ScPd₅Si(001) surface in P4/mmm by ML-PBEsol -> specific surface energy 1.87 J m-2
Y₅ZrAl₃Si₆(201) surface in Cmmm by ML-r2SCAN -> specific surface energy 1.24 J m-2
Hf₁₈Ti₉Sb₄S₂(0001) surface in P-3m1 by ML-r2SCAN -> specific surface energy 1.65 J m-2
C₂₄H₂₀O₂I₈Se₁₆(001) surface in P-1 by ML-r2SCAN+rVV10 -> specific surface energy 0.14 J m-2
Cd₄In₂O₇(10-12) surface in P6₃/mmc by ML-r2SCAN -> specific surface energy 0.96 J m-2
K2BiSe in P63/mmc, (11-20) surface by ML-r2SCAN -> specific surface energy 0.22 J m-2
MgOSr(01-15) surface in R3m by ML-r2SCAN+rVV10 -> specific surface energy 0.63 J m-2
ZnBe2Te3 in Cmc21, (010) surface by ML-r2SCAN+rVV10 -> specific surface energy 0.47 J m-2
Rh4ZnSb12 in Im-3, (100) surface by ML-r2SCAN -> specific surface energy 0.67 J m-2
LiSbSe2 in Fd-3m, (100) surface by ML-r2SCAN -> specific surface energy 0.22 J m-2
Sr₂YMnS₅(131) surface in Cmc2₁ by ML-r2SCAN -> specific surface energy 0.60 J m-2
ZrGaSi(100) surface in Cmcm by ML-r2SCAN -> specific surface energy 1.57 J m-2
Nb5Si4 in P41212, (111) surface by ML-r2SCAN -> specific surface energy 2.00 J m-2
CoCu₄Be(001) surface in P4/mmm by ML-r2SCAN -> specific surface energy 1.75 J m-2
Ti3NbZn in C2/m, (20-1) surface by ML-r2SCAN -> specific surface energy 1.97 J m-2
Rh₃Ge₃Bi₄(100) surface in Im-3m by ML-r2SCAN+rVV10 -> specific surface energy 0.74 J m-2
Ge₅Ru₃(110) surface in I4/mcm by ML-r2SCAN -> specific surface energy 1.30 J m-2
WTiC in C2/m, (100) surface by ML-r2SCAN -> specific surface energy 2.81 J m-2
Cd₂P₂Pd₁₄Au₅(100) surface in P4/mmm by ML-r2SCAN -> specific surface energy 1.36 J m-2
Cu₃Se₂(Se₂) in P2₁/c, (11-1) facet by ML-r2SCAN+U+rVV10 -> specific surface energy 0.44 J m-2
Ti₄Bi₂Te₇(11-21) surface in P-6 by ML-r2SCAN+rVV10 -> specific surface energy 0.53 J m-2
NiCo₂Al₃(210) surface in P2₁2₁2₁ by ML-r2SCAN -> specific surface energy 2.18 J m-2
TiZrC2 in C2/m, (31-1) surface by ML-r2SCAN -> specific surface energy 1.67 J m-2
sulfur(IV) oxide(001) surface in P4₁2₁2 by ML-r2SCAN -> specific surface energy 0.11 J m-2
MgNi₃Al(31-2) surface in P2₁/c by ML-r2SCAN -> specific surface energy 1.75 J m-2
TaSI in C2/m, (100) surface by ML-r2SCAN+rVV10 -> specific surface energy 0.17 J m-2
HgTe₂(101) surface in P4₁2₁2 by ML-r2SCAN+rVV10 -> specific surface energy 0.30 J m-2
Nb15WC16 in Im-3m, (110) surface by ML-r2SCAN -> specific surface energy 2.27 J m-2
Na₄Sc₂₄InW₃O₄(10-11) surface in P-6m2 by ML-r2SCAN -> specific surface energy 1.03 J m-2
Cu2TiSn in P-62m, (11-20) surface by ML-PBEsol -> specific surface energy 1.46 J m-2
ScTiSb in P-62m, (11-21) surface by ML-PBEsol -> specific surface energy 1.32 J m-2
CdNi₆SnPd₃Au₃(20-1) surface in Cm by ML-r2SCAN -> specific surface energy 1.20 J m-2